Predictions of a model fitted to DFT for possibly hypothetical materials (not calculations):

Calculations on 1L-HfSe2 supported on Ta2Se with ML-r²SCAN+rVV10 yield an unrelaxed work of adhesion of 0.38 J/m².
Calculations on 1L-antimonene supported on AuIn2(111) with ML-r²SCAN+rVV10 yield an unrelaxed work of adhesion of 0.55 J/m².
Calculations on 1L-Bi2Te3 supported on Pd(111) with ML-r²SCAN+rVV10 yield an unrelaxed work of adhesion of 1.86 J/m².
Calculations on 1L-PdSe2 supported on Re(0001) with ML-r²SCAN+rVV10 yield an unrelaxed work of adhesion of 4.02 J/m².
Calculations on 1L-SnSe supported on Sn(101) with ML-r²SCAN+rVV10 yield an unrelaxed work of adhesion of 0.54 J/m².
Calculations on monolayer Bi2Se3 on TaS2 with ML-r²SCAN+rVV10 yield an unrelaxed work of adhesion of 0.27 J/m².
Calculations on 1L-PtTe2 supported on RhTe2 with ML-r²SCAN+rVV10 yield an unrelaxed work of adhesion of 0.53 J/m².
Calculations on 1L-GeSe supported on Cu(111) with ML-r²SCAN+rVV10 yield an unrelaxed work of adhesion of 1.21 J/m².
Calculations on 1L-GeS supported on Ti(0001) with ML-r²SCAN+rVV10 yield an unrelaxed work of adhesion of 5.53 J/m².
Calculations on 1L-BiOI supported on Ti3C2Cl2 with ML-r²SCAN+rVV10 yield an unrelaxed work of adhesion of 0.22 J/m².
Calculations on 1L-SnS supported on ZrSiSe with ML-r²SCAN+rVV10 yield an unrelaxed work of adhesion of 0.34 J/m².
With ML-r²SCAN+rVV10, we obtain for 1L-PtS2 supported on As(0001) an unrelaxed work of adhesion of 0.28 J/m².